# Neural-network predictions for real and hypothetical materials (not first-principles results)

- La7BiSbAsC2 (space group Cmcm): ML-r2SCAN+rVV10 plasma frequency 1.80 eV
- LaPd2Te2 (space group Pnma): ML-r²SCAN enthalpy of formation -1.04 eV atom⁻¹
- BaZn7O8 (space group P3m1), Ba_i diffusion, ion charge: 2, path: the easiest: ML-r2SCAN on a learned potential's paths migration barrier 0.66 eV
- Gd2Mg2O5 (space group P-3m1): ML-r²SCAN average linear thermal expansion coefficient at 300 K 10.0 ppm/K
- Pm-3m Ti3AlC(100) on P4/nmm LaCuOSe(102): ML-r2SCAN+rVV10 with HSE06 band edges (remark: this method failed a lab check) Ec − EF at the interface 1.14 eV
- Pnma NdGaO3(110) on R-3m Ba3V2O8(0001): ML-r2SCAN+rVV10 (remark: this method failed a lab check) work per unit area to separate the interface into two free surfaces 1.08 J m-2
- NiSi2(111)/single-layer WS2 contact: ML-r2SCAN+rVV10 with HSE06 band edges (remark: this method failed a lab check) Ec − EF at the interface 0.75 eV
- Cs3Ta11Cu4Te3O40 (space group R3m): ML-r2SCANh static k value 35.3